Estimates for ideal, clean interfaces

| crystal | method | remark | work of separation [J/m²] |
|---|---|---|---|
| Pm(0001)/LaZn5(10-10) interface | estimated r²SCAN+rVV10 | - | 2.59 |
| Fd-3m YNi2(110) on I23 Bi12GeO20(110) | estimated r²SCAN+rVV10 | this method failed a lab check: work of separation | 3.39 |
| TaIr3(100)/Ti(0001) interface | estimated r²SCAN+rVV10 | - | 6.56 |
| NbIr(110)/NbB(111) interface | estimated r²SCAN+rVV10 | - | 5.47 |